Estimates, from a fitted model

For each compound: ML-estimated band gap [eV]; ML-estimated Young's modulus [GPa]
Hg2CaP2 0.92, 73
Li0.2Zn0.8Ge1.1Ga0.9N3 (space group P6_3mc, hexagonal) 3.13, 233
Cs3Tb0.7Bi0.3Br6 3.68, 15.7
TaGaNi2O6 (space group R3c) 3.39, 240
CdS0.49Te0.51 1.65, 43.3
YbSe2H 1.84, 52
Fe0.75Ga0.25PO4 2.86, 124
AlAgSeS (space group Cc, monoclinic) 2.86, 53
K0.97Na0.03InSiS4 3.37, 29.6
CdLiPS4 3.31, 40.4
Bi2B2BrO9 3.37, 66
BaPbSF 1.49, 54
CuCdCrSe3 0.98, 64
NiS0.95O0.05 0.42, 133
Tl3AsTe3 (space group R3m) 0.81, 15.3
SrKAsS4 2.86, 29.0